Estimates, from a fitted model

For each compound: ML-estimated hardness H [gigapascals]; ML-estimated shear modulus [gigapascals]; ML-estimated incompressibility [GPa]
P6_3mc Al4SiO4, 10.5 61 110
R3 Pb0.95Fe0.03Nb1.97Ti0.05Ta0.01O6, 4.75 48.8 120
Lu2AlMn, 4.62 41.0 79
Nb3P, 11.0 94 210
S7Sm2Sn2, 3.24 33.6 73
Ca2YSbO6, 7.9 79 150
Zr2CrO5, 11.0 74 170
Mo0.8O0.2, 7.7 85 270
Pt0.97Rh0.03, 0.72 64 290
DySe5, 1.32 14.6 29
NbTbB4, 20.5 205 220
Ta5Ge3, 9.3 102 210
Gd0.2Y0.8Rh3, 3.82 64 170
NbSc2HoO7, 9.7 83 160
Au0.9Pd0.1, 1.58 31.7 170
TaLuSe4, 1.98 22.1 42
Zn2Si3Os3, 8.5 104 200
In6Tl2Si3Te14, 1.71 12.0 23
O2SiPt, 10.1 57 120
K5NdSn2Te8, 1.00 8.6 16
PtPd3Y, 3.36 63 160
Ru3CaC2, 9.6 85 200
SnCr9, 7.6 88 150
Sn0.6Si0.4, 4.63 33.8 61